Surrogate-model predictions

hexagonal WSe₂(0001)/rhombohedral CaPtF₆(011̄2) stack
functional: ML-r²SCAN+rVV10
interface separation energy: 0.21 J/m^2

tetragonal NbP(001)/tetragonal Ba₂ZrO₄(001) stack
functional: ML-r²SCAN+rVV10
remark: this method failed a lab check: work of separation
interface separation energy: 1.15 J/m^2